# Properties predicted by machine learning (not first-principles results)

[ML-r²SCAN] Mn₂V₂O₇ (space group Fd-3m, no. 227) (remark: without LO-TO splitting): highest optical phonon frequency at Γ = 796 cm⁻¹